Machine-learning estimates, not calculations

{"formula": "MoN(10-10) [P6_3mc] on a BaNbO3(100) [Pm-3m] substrate", "xc": "surrogate r²SCAN+rVV10", "work of separation [J/m^2]": 2.77}
{"formula": "BaSO4(100) (baryte type) covered by RuAl(110)", "xc": "surrogate r²SCAN+rVV10", "remark": "this method failed a lab check: a work of adhesion's change between two substrates", "work of separation [J/m^2]": 0.59}
{"formula": "I4/mmm Cs2HgO2(001) on I-42m Cu2CdSnTe4(101)", "xc": "surrogate r²SCAN+rVV10", "work of separation [J/m^2]": 0.28}
{"formula": "KMgF3(100) [Pm-3m] on a CaGeN2(001) [I-42d] substrate", "xc": "surrogate r²SCAN+rVV10", "work of separation [J/m^2]": 1.27}